Estimated by a model fitted to DFT

α-quartz SiO2, Hf on Si's site next to P on O's site / surrogate HSE06 / binding energy with the Fermi level at the conduction band's bottom 0.41 eV
β-Si3N4, Ag_Si-Be_i complex / ML-estimated HSE06 (remark: shallow levels aren't counted) / -2/-3 transition level relative to the CBM (downward) 0.86 eV
zinc-blende ZnSe, first-neighbour pair formed by Al occupying one Zn site and the V_Se defect / ML-estimated HSE06 / binding energy (Fermi level at the conduction band's bottom) 0.02 eV
InGaZnO4 (P2/m), complex of substitutional As on the In site and a vacancy left by a missing In atom at nearest-neighbour separation, an ordered alloy / ML-estimated HSE06 / binding energy when E_F lies at mid-gap 2.45 eV